About these data: all values are estimated by a machine-learned model of the named method and are neither calculated nor measured. Some random noise has been added.

Estimated r2SCAN predicts the solute segregation energy (energy with the dopant at its preferred interface site less that with it in the semiconductor) for the N_Ge substitutional defect at the interface that Ge(111) forms with C49-TiSi2 (remark: an idealized interface) to be -3.4 eV.
According to estimated r2SCAN, the bulk-to-interface segregation energy for the YB12 (relaxed from COD 2310102)/Si(110) heterointerface hosting an extra Mo atom between lattice sites (remark: an idealized interface) equals -1.4 eV.
According to estimated r2SCAN, the segregation energy (energy change on moving the dopant from inside the semiconductor to its most stable interface site) for S at a site normally held by Si at the interface between ZrSi2 and Si(110) (remark: an idealized interface) equals -2.39 eV.
In this work, the segregation energy for the CoSi2/Si(110) interface with one Mn atom in an interstitial position (remark: an idealized interface) at the estimated r2SCAN level is -2.9 eV.
The interface segregation energy obtained with estimated r2SCAN for Ta2AlC on Si(111) with one Mo atom in an interstitial position at the interface (remark: an idealized interface) is about -2.1 eV.
The estimated r2SCAN functional places the segregation energy (best interface site versus semiconductor bulk, negative values favour pile-up) for an interstitial C atom sitting between the Zr (hcp) film and the Si(111) surface (remark: an idealized interface) at -3.2 eV.
[estimated r2SCAN] The interface segregation energy for the Pd2B/Si(001) heterointerface hosting Sb occupying one Si site (remark: an idealized interface) is -0.8 eV.
We consider one Mo atom in an interstitial position at the plane of contact between a-AlLaO3 and Ge(001) (remark: an idealized interface; a learned potential made the glass), for which the estimated r2SCAN segregation energy (energy change on moving the dopant from inside the semiconductor to its most stable interface site) is about -0.7 eV.
Next is an interface between a-Y0.8Sr0.2O1.4 and Si(001) containing Mo at an interstitial site (remark: an idealized interface; a learned potential made the glass), where estimated r2SCAN puts the dopant segregation energy at 0.3 eV.
In estimated r2SCAN, the dopant segregation energy (best interface site relative to the semiconductor interior, negative if the interface is preferred) associated with As at a site normally held by Si at the SiGe(110) face beneath a layer of Pb (remark: an idealized interface) is -1.5 eV.
The estimated r2SCAN result for the energy of segregation (dopant at the optimal interface site minus dopant in the semiconductor) of the Li interstitial at the buried interface of a-Hf0.9Si0.1O1.45N0.36-covered SiGe(001) (remark: an idealized interface; a learned potential made the glass) is -2.2 eV.
[estimated r2SCAN] The interface segregation energy (referenced to the dopant inside the semiconductor, negative if the best interface site attracts it) for interstitial Zn at the buried interface of Ti2Pd (relaxed from COD 1522585)-covered Si(110) (remark: an idealized interface) is about -2.7 eV.
In estimated r2SCAN, the interface segregation energy (lowest-energy interface site minus semiconductor bulk site) associated with an interface between Y and Ge(001) containing one Mo atom in an interstitial position (remark: an idealized interface) is -3.0 eV.
System: the N_Si substitutional defect at the interface of Si(111) with an overlayer of TaB2 (remark: an idealized interface); functional: estimated r2SCAN; dopant segregation energy: -2.9 eV.
For the best-site segregation energy of one Nb atom in an interstitial position at the plane of contact between Cr and SiGe(110) (remark: an idealized interface), estimated r2SCAN yields -2.29 eV.
